Estimated by a model fitted to DFT

2H-molybdenum disulphide (space group P63/mmc), Ge incorporated on the Mo sublattice adjacent to a Mo-site vacancy by ML-predicted HSE -> binding energy of the complex (positive means attraction) for Ge(Mo)× + V(Mo)× ⇌ (Ge(Mo)–V(Mo))× 0.82 eV
GaAs (space group F-43m), S migration by the interstitial mechanism, zinc-blende, charge +1 by surrogate r²SCAN -> migration barrier 1.02 eV
silicon (Si), substitutional P dopant adjacent to Mn in an interstitial position by ML-HSE -> binding energy of the complex (positive means attraction) for Fermi level at the conduction band minimum 0.38 eV
α-quartz SiO2 (space group P3221), interstitial N next to interstitial Na by ML-estimated HSE -> binding energy of the complex (positive means attraction) for neutral defects 5.21 eV